| Compound | Theory | Remark | Work of separation (WoS) [J m-2] |
|---|---|---|---|
| Pd3B(010)/ScNiBi(100) interface | ML-r2SCAN+rVV10 | this method failed a lab check | 2.76 |
| Pm-3m PrMg(110) on Pnma YCuS2(101), fit 4 | ML-r2SCAN+rVV10 | this method failed a lab check | 1.41 |
| ZrIr3(100)/CaAgP(10-10) interface | ML-r2SCAN+rVV10 | this method failed a lab check | 3.48 |
| YScO3(100)/hexagonal MoS2(0001) interface | ML-r2SCAN+rVV10 | this method failed a lab check | 0.42 |